crystal	symmetry	theory	result
a-Te0.6Se0.2Sb0.12Ga0.08	-	an ML model of a learned potential	density ρ 5.58 g/cc
SnBa2PAs	No. 11	ML-r2SCAN+rVV10	modulus of rigidity 13.2 GPa